Predictions of a model fitted to DFT (not calculations):

1. amorphous Sb6Te59Se35: ML-r2SCAN+rVV10 (remark: a learned potential made the glass) mass per unit volume 5.40 g cm⁻³